Machine-learning estimates for real and hypothetical materials.

We ran ML-r2SCAN+U on K₃Na₃Hf₂TiO₉ (space group C2/c) (at 300 K) and found that its lattice contribution to thermal conductivity in the isotopically pure limit is 2.6 W/mK.
When the (110) face of Mg₂SeO (space group I4̄2d) is calculated with ML-r2SCAN, the γ_surf is 0.8 J m-2.